# Approximate values from a learned model for real and hypothetical materials (not first-principles results)

1. Sr15ZnTi16O48 (I-42m): ML-HSE06 predicted band gap including spin-orbit coupling 3.50 eV
2. ZnIr2Nb (I4/mmm, #139): ML-r2SCAN imaginary part of the dielectric constant at a wavelength of 633 nm 24.5
3. IrHfCa (P4/nmm, #129): ML-r2SCAN lowest of the three principal unscreened plasma energies 2.17 eV
4. C11H11ClSe4O2 (Cc): ML-r2SCAN+rVV10 electron DOS effective mass 6.9 mₑ
5. Pd4AgZn3Mn16 (Pmc2_1, #26): ML-r2SCAN root mean square (RMS) electron velocity on the Fermi surface 2.50 ×10⁵ m/s
6. WIn7N9 (P312, #149): ML-r2SCAN volume per atom 15.0 A^3/atom
7. Mo5Fe2VPO19 (Cc, #9): ML-r2SCAN+U and HSE06 hydrostatic piezoelectric strain coefficient (magnitude) 3.14 pC/N
8. Zr3IrCu2Al3 (P-62m): ML-r2SCAN DOS at EF 0.68 per eV per atom
9. Th2NiSi10 (Pbam): ML-r2SCAN elastic tensor component C66 76.5 GPa
10. VNbTe3 (P3m1, #156): ML-r2SCAN+rVV10 E(lowest non-FM order) − E(FM) -22 meV per magnetic atom
11. InSrSi (P6_3/mmc, #194): ML-r2SCAN spectral extent of optical hyperbolicity 0.000 eV
12. AlBe2CuCr2 (P4/mmm, #123): ML-r2SCAN magnitude of the spin polarization at the Fermi level 0.2 %
13. Bi6ScSb4 (P-6, #174): ML-r2SCAN interband contribution to ε2 at 1.5 eV 43.7
14. Ru5Ni5Ti4Mg6 (P4/mmm, #123): ML-r2SCAN average acoustic velocity 3.65 km s⁻¹
15. Pd3Cu2Ge (Cmmm): ML-r2SCAN volume-normalized absorption cross section of a small nanosphere in water (700–1350 nm) 4.87 μm²/μm³
16. C7H7IO2 (P2_1, #4): ML-r2SCAN with spin–orbit coupling valence-band spin-splitting coefficient α 0.1263 eV Å